Formula	Space group	Case	Functional	Remark	Result
In$_{0.625}$Al$_{0.25}$Ga$_{0.125}$As$_{0.3125}$P$_{0.6875}$/Al$_{0.5625}$Ga$_{0.4375}$As$_{0.75}$P$_{0.25}$ on a (001) Si$_{0.1875}$Ge$_{0.8125}$ substrate	-	-	ML-HSE06 with spin–orbit coupling	this method failed a lab check	valence band offset of In$_{0.625}$Al$_{0.25}$Ga$_{0.125}$As$_{0.3125}$P$_{0.6875}$ with respect to Al$_{0.5625}$Ga$_{0.4375}$As$_{0.75}$P$_{0.25}$ 0.08 eV
P63/mmc Sr(10-10) on Fd-3m C(111), fit 3	-	-	ML-r2SCAN+rVV10 with HSE06 band edges	this method failed a lab check	Schottky barrier Φ$_{n}$ 3.92 eV
Y2Pt3Si	Pc	-	ML-r²SCAN	-	G 44.6 GPa
Ga$_{0.125}$In$_{0.875}$P/AlAs on a (001) GaAs substrate	-	-	ML-HSE06 with spin–orbit coupling	this method failed a lab check	conduction band offset of AlAs with respect to In$_{0.875}$Ga$_{0.125}$P 0.27 eV
strontium gold gallium selenide (SrAuGaSe$_{3}$)	C2/m	-	ML-r2SCAN+rVV10	-	average lattice thermal conductivity κ$_{L}$ at 300 K without isotope scattering (Boltzmann transport equation, r2SCAN) 0.87 W m-1 K-1
CaSnO$_{3}$/YScO$_{3}$ on a (001) SrTiO$_{3}$ substrate	-	-	an ML model of a dielectric-dependent hybrid with spin–orbit coupling	this method failed a lab check	conduction band offset of YScO$_{3}$ with respect to CaSnO$_{3}$ 2.54 eV
Ga$_{0.5625}$In$_{0.4375}$As/Zn$_{0.125}$Cd$_{0.875}$S$_{0.625}$Se$_{0.375}$ on a (110) InP substrate	-	-	ML-HSE06 with spin–orbit coupling	this method failed a lab check	valence band offset of In$_{0.4375}$Ga$_{0.5625}$As with respect to Zn$_{0.125}$Cd$_{0.875}$S$_{0.625}$Se$_{0.375}$ 1.15 eV
glassy (Si$_{0.84}$Hf$_{0.16}$)O$_{2}$	-	-	ML-r2SCAN+rVV10	a learned potential made the glass	formation energy per atom (E$_{form}$) -3.06 eV atom⁻¹
Mo$_{12}$SePbSi$_{4}$C$_{6}$	P$\bar{6}$	-	ML-r2SCAN, quasi-harmonic to first order	-	direction-averaged linear expansion coefficient α$_{L}$(300 K) computed with the r2SCAN functional 6.9 ppm/°C
SrCa$_{7}$Mn$_{7}$TiO$_{22}$	Cm	-	ML-HSE06	-	predicted energy band gap 0.00 eV
rubidium ferrite	P$\bar{6}$2c	(0001) surface	ML-r²SCAN	-	surface energy γ 0.61 J/m^2
LaRh2CuSi	I4mm	-	ML-r²SCAN	-	ΔH$_{f}$ -0.83 eV atom⁻¹
nickel trialuminide	I4/mmm	(112) surface	ML-r²SCAN	-	workfunction 4.33 eV
C8H14N4OS	P-1	-	ML-HSE06	-	predicted energy band gap 4.18 eV
GaAs/Al$_{0.1875}$Ga$_{0.8125}$As$_{0.5}$P$_{0.375}$Sb$_{0.125}$ on a (001) GaAs substrate	-	-	ML-HSE06 with spin–orbit coupling	this method failed a lab check	conduction band offset of Al$_{0.1875}$Ga$_{0.8125}$As$_{0.5}$P$_{0.375}$Sb$_{0.125}$ with respect to GaAs 0.29 eV
Zn$_{6}$Cr$_{7}$GeAu$_{10}$	P$\bar{4}$m2	-	ML-PBEsol	-	ΔH$_{f}$ 0.06 eV atom⁻¹